Estimated by a model fitted to DFT

P6/mmm TaB2(0001) on I4/mmm TiAl3(112); ML-r2SCAN+rVV10; work of separation: 4.35 J m-2
P-3m1 La2O3(01-11) covered by Pnma GeSe(100); ML-r2SCAN+rVV10; work of separation: 0.66 J m-2
Sr(111) on MoB2(10−14) (rhombohedral MoB2 structure); ML-r2SCAN+rVV10 (remark: this method has passed no lab check, and failed one on pairs that react); work of separation: 2.22 J m-2
Fd-3m LaRu2(100) covered by Pm-3m VTc(100); ML-r2SCAN+rVV10; work of separation: 4.86 J m-2
Pm-3m LaMg(100) covered by P6_3/mmc Hf2S(0001); ML-r2SCAN+rVV10; work of separation: 2.79 J m-2
F-43m VFeSb(110) covered by I4/mmm ZrAl3(101); ML-r2SCAN+rVV10 (remark: this method failed a lab check: work of separation); work of separation: 2.84 J m-2
Pm-3m HoTl(110) on Ia-3 Gd2O3(110); ML-r2SCAN+rVV10 (remark: this method failed a lab check: work of separation); work of separation: 1.92 J m-2
Ba(110) on TiAl-ended Ti3AlN(111) (antiperovskite structure); ML-r2SCAN+rVV10 (remark: this method has passed no lab check, and failed one on pairs that react); work of separation: 1.73 J m-2